Crystal	Method	Remark	Static dielectric constant
amorphous Si72Ti28 oxynitride with 32% N	ML-DFT (r2SCAN)	a learned potential made the glass	8.8